Neural-network predictions for materials that may not exist (not first-principles results)

Crystal  Space group  Case  Method  Remark  Result
PbHfSb2S6  R3, no. 146  -  ML-HSE06  -  estimated band gap 1.7 eV
a-Si0.4La0.31Mg0.21Ti0.08O1.64  -  -  an ML model of a learned potential  -  density 4.1 g/cm³
LuMoO4F  C2/m, no. 12  O antisite on the F site  ML-r²SCAN with HSE06 band edges  further charges may be stable  transition level above valence band (+1/0) 1.3 eV
Mg3V2O8  Cmce, no. 64  Ge-for-vanadium substitution  an ML model of the study of a defect (r²SCAN, against HSE06's band edges)  further charges may be stable  defect's formation energy in mid-gap, under the growth that favours it 1.0 eV